These calculated values have been blurred a little, so none is exact

| Compound | Symmetry | System | Theory | Remark | Result |
|---|---|---|---|---|---|
| ZrHfO$_{4}$ | Pc | Si–Al complex (Si$_{\mathrm{Hf}}$–Al$_{\mathrm{Zr}}$), ordered mixed crystal | approximate HSE06 hybrid DFT | the host may rearrange around Al_Zr–Si_Hf(+2); the host may rearrange around Al_Zr(+1) | binding energy (positive if they attract) (Al_Zr(+1) + Si_Hf(+1) → Al_Zr–Si_Hf(+2)) 1.04 eV |
| SiC | P63mc | Ga migration by the interstitial mechanism, 4H, charge +1 | approximate r2SCAN meta-GGA | - | migration barrier (within the (0 0 1) plane) 1.66 eV |
| polar orthorhombic HfO$_{2}$ | - | La interstitial migration, q=+3 | approximate r2SCAN meta-GGA | In r2SCAN a form with the displaced host atom further from the guest, or the host further rearranged, lies up to 0.3 eV below the lowest compact form; The r2SCAN search in 96 sites also met a path whose top is at only about 2.9 eV | migration barrier (along [0 0 1]) 3.27 eV |
| 2H-MoS$_{2}$ | P6$_{3}$/mmc | Se–Cl complex (Se$_{\mathrm{S}}$–Cl$_{\mathrm{S}}$) | approximate HSE06 hybrid DFT | - | binding energy (positive if they attract) (Fermi level at mid-gap) -0.39 eV |
| hexagonal La$_{2}$O$_{3}$ | P$\bar{3}$m1 | H–Y complex (H$_{\mathrm{i}}$–Y$_{\mathrm{La}}$) | approximate HSE06 hybrid DFT | - | binding energy (positive if they attract) (Fermi level at mid-gap) 0.32 eV |
| cubic GaAs | - | vacancy–Sn complex (V$_{\mathrm{As}}$–Sn$_{\mathrm{Ga}}$) | approximate HSE06 hybrid DFT | Sn_Ga–v_As can rearrange into a lower defect; v_As can rearrange into a lower defect | binding energy (positive if they attract) (Sn_Ga(+1) + v_As(-1) → Sn_Ga–v_As(0)) 1.34 eV |
| zincblende SiGe | F$\bar{4}$3m | F–P complex (F$_{\mathrm{i}}$–P$_{\mathrm{Si}}$), ordered mixed crystal | approximate HSE06 hybrid DFT | P_Si–F_i(+2) can rearrange into a lower defect; P_Si(+1) can rearrange into a lower defect; F_i(+1) can rearrange into a lower defect; F_i can rearrange into a lower defect | binding energy (positive if they attract) (P_Si(+1) + F_i(+1) → P_Si–F_i(+2)) -0.52 eV |
| rhombohedral AlLaO$_{3}$ | - | vacancy-assisted diffusion of substitutional N on O sites, q=+1 | approximate r2SCAN meta-GGA | - | migration barrier (in all three dimensions) 1.36 eV |
| alpha-quartz SiO$_{2}$ | P3$_{2}$21 | P–C complex (P$_{\mathrm{Si}}$–C$_{\mathrm{O}}$) | approximate HSE06 hybrid DFT | the host may rearrange around C_O–P_Si(+3); C_O–P_Si(+3) may not be converged | binding energy (positive if they attract) (Fermi level at the valence band's top) -1.05 eV |
| c-Si | - | Ge–B complex (Ge$_{\mathrm{Si}}$–B$_{\mathrm{Si}}$) | approximate HSE06 hybrid DFT | - | binding energy (positive if they attract) (B_Si(-1) + Ge_Si(0) → B_Si–Ge_Si(-1)) -0.07 eV |
| wurtzite AlN | P63mc | C on N's site next to C on N's site | approximate HSE06 hybrid DFT | - | transition level below conduction band (0/-1) 4.26 eV |
| zincblende GaSb | F$\bar{4}$3m | H–Te complex (H$_{\mathrm{i}}$–Te$_{\mathrm{Sb}}$) | approximate HSE06 hybrid DFT | the host may rearrange around Te_Sb–H_i(0); the host may rearrange around H_i(-1) | binding energy (positive if they attract) (Te_Sb(+1) + H_i(-1) → Te_Sb–H_i(0)) 0.52 eV |
| cubic diamond (C) | - | C–Al complex (C$_{\mathrm{i}}$–Al$_{\mathrm{C}}$) | approximate HSE06 hybrid DFT | - | binding energy (positive if they attract) (Fermi level at mid-gap) 1.38 eV |
| monoclinic Ga$_{2}$O$_{3}$ | - | Zn–Mg complex (Zn$_{\mathrm{Ga}}$–Mg$_{\mathrm{Ga}}$) | approximate HSE06 hybrid DFT | - | transition level above valence band (-1/-2) 2.13 eV |
| C54 TiSi$_{2}$ | - | vacancy-assisted diffusion of substitutional Nb on Ti sites | approximate r2SCAN meta-GGA | - | migration barrier (in all three dimensions) 4.68 eV |
| ZnTe | F-43m | Al migration by the vacancy mechanism, zinc-blende, on Zn's site, paired with a vacancy of Zn, charge -1 | approximate HSE06 hybrid DFT | - | migration barrier (in all three dimensions) 1.85 eV |
| bixbyite Sc$_{2}$O$_{3}$ | - | La interstitial migration, q=+3 | approximate r2SCAN meta-GGA | - | migration barrier (in all three dimensions) 2.44 eV |
| cubic BN | - | vacancy–Mg complex (V$_{\mathrm{N}}$–Mg$_{\mathrm{B}}$) | approximate HSE06 hybrid DFT | - | transition level above valence band (0/-1) 4.38 eV |
| wurtzite GaN | P6$_{3}$mc | Cd–Al complex (Cd$_{\mathrm{Ga}}$–Al$_{\mathrm{Ga}}$) | approximate HSE06 hybrid DFT | - | binding energy (positive if they attract) (Al_Ga(0) + Cd_Ga(0) → Al_Ga–Cd_Ga(0)) 0.26 eV |
| rutile SnO$_{2}$ | P4$_{2}$/mnm | N–In complex (N$_{\mathrm{O}}$–In$_{\mathrm{Sn}}$) | approximate HSE06 hybrid DFT | at or just beyond a band edge in HSE06 | transition level below conduction band (-1/-2) 0.17 eV |